Values estimated by a neural network for known or invented materials (not first-principles results).

Q: What does ML-r²SCAN+rVV10 give for melt-quenched amorphous Sn17Sb6Se77 (remark: a learned potential made the glass)?
A: The density ρ is 4.8 g/cm³.

Task: estimate the ML-r²SCAN+rVV10 result for a cubic cobalt(111)/cubic trinickel silicide (111) stack (remark: this method failed a lab check).
Answer: work of separation 4.6 J m-2

Q: What does ML-HSE06 hybrid DFT give for LaOCo2 (R-3m)?
A: The predicted energy gap is 0.0 eV.

Task: estimate the ML-r2SCAN meta-GGA result for ScZn2GaGe (P4/nmm).
Answer: bare plasma frequency ω_pl 4.0 eV

Q: What does ML-r2SCAN meta-GGA give for amorphous Si90Mg10 oxide (remark: a learned potential made the glass)?
A: The energy of formation is -2.9 eV atom⁻¹.

Q: What does ML-r2SCAN meta-GGA give for Sc3Ga5(001) surface (C2/m)?
A: The work function is 4.1 eV.

Q: What does ML-HSE06 hybrid DFT give for La2MgZrO6 (P21/c) (remark: without LO-TO splitting)?
A: The highest phonon wavenumber at q = 0 (without LO–TO splitting) is 685 cm^-1.

Task: estimate the ML-r2SCAN meta-GGA result for BaCa2In6Ag2Sn3 (P6/mmm).
Answer: predicted energy gap 0.0 eV

Q: What does ML-r2SCAN meta-GGA give for amorphous Al47Pd28B25 oxide (remark: a learned potential made the glass)?
A: The static relative permittivity is 9.

Task: estimate the ML-HSE06 + spin-orbit coupling result for the Al0.375Ga0.625Sb/magnesium selenide interface grown on InP(001) (remark: this method failed a lab check).
Answer: valence band offset E_v(Al0.375Ga0.625Sb) − E_v(MgSe) 2.5 eV

Task: estimate the ML model of a dielectric-dependent hybrid + spin-orbit coupling result for β-Bi2O3/β-Al0.5Ga1.5O3 on β-Al1.5In0.5O3(001) (remark: this method failed a lab check).
Answer: valence band offset E_v(β-Bi2O3) − E_v(β-Al0.5Ga1.5O3) 1.1 eV

Q: What does ML-r²SCAN+rVV10 give for an isolated Sc solute atom in Sb (R-3m)?
A: The solution energy E_sol (elemental solute reference) is -0.7 eV.

Task: estimate the ML-r2SCAN meta-GGA result for Ba2Ta2O7(103) surface (Imma).
Answer: IP 5.2 eV

Q: What does ML-r²SCAN+rVV10 give for Fm-3m NaCl(100) on P21/m Nb2Se3(10-1) (remark: this method failed a lab check)?
A: The work of separation is 0.2 J m-2.

Q: What does ML-r²SCAN with hybrid band edges give for Al0.5La0.5O1.09N0.27 on a gallium nitride substrate (remark: a learned potential made the glass; this method failed a lab check)?
A: The electron barrier height is 1.6 eV.

Task: estimate the ML-r²SCAN+rVV10 with HSE06 band edges result for a Ga substitutional on Mg (Ga_Mg) in MgZnTeSe (R3m) (remark: further charges may be stable).
Answer: (0/-1) CTL above the VBM 2.0 eV

Task: estimate the ML-r2SCAN meta-GGA result for Ba2Ni6Sn3GeAs4 (P4/mmm).
Answer: bulk resistivity at room temperature 36 μΩ·cm

Task: estimate the ML-r2SCAN meta-GGA result for Ba5Hf3Ti2Ag10F40 (P-1).
Answer: ion-clamped dielectric constant 2.8

Task: estimate the ML-r²SCAN+U result for CoRhNbO6 (P4_2nm).
Answer: predicted energy gap 0.1 eV

Q: What does ML-r²SCAN+rVV10 give for melt-quenched amorphous S16Se84 (remark: a learned potential made the glass)?
A: The density ρ is 3.9 g/cm³.

Q: What does ML-r²SCAN+rVV10 give for Y4SeS5 (Immm)?
A: The predicted energy gap is 0.9 eV.

Q: What does ML-r2SCAN meta-GGA give for Ta2WMo3(101) surface (P4mm)?
A: The surface energy per unit area is 3.4 J m-2.

Task: estimate the ML-DFT-LDA result for Co3Sn4(510) surface (C2/m).
Answer: work function 4.6 eV

Task: estimate the ML-DFT (PBEsol) result for Mg2Ag5Ga3(112) surface (C2/c).
Answer: surface energy per unit area 0.8 J m-2

Task: estimate the ML-r2SCAN meta-GGA result for BaPtGa (P-6m2).
Answer: predicted energy gap 0.0 eV

Q: What does ML-r2SCAN meta-GGA give for the (40-1) surface of Bi3O4Cl (C2/m)?
A: The surface energy per unit area is 0.3 J m-2.

Task: estimate the ML-r2SCAN meta-GGA result for LaIn2Zn5 (Immm).
Answer: incompressibility 69 GPa

Q: What does ML-r2SCAN meta-GGA give for Sr5V4O15 (P-3m1)?
A: The valence-band hole effective mass is 3 m_e.

Q: What does ML-r²SCAN+rVV10 give for KInBiP (Cmcm)?
A: The formation energy per atom is -0.3 eV atom⁻¹.

Task: estimate the ML-r²SCAN+rVV10 with HSE06 band edges result for I-42m Zr3GeO8(001) on Pm-3m SrTiO3(100), fit 2.
Answer: valence band offset E_v(Zr3GeO8) − E_v(SrTiO3) -1.0 eV

Q: What does ML-r2SCAN meta-GGA give for CaNbSiO7 (P-4)?
A: The electron effective mass is 9 m_e.

Q: What does ML-r2SCAN meta-GGA give for SrMgB2O5 (Pbca)?
A: The shear modulus is 43 GPa.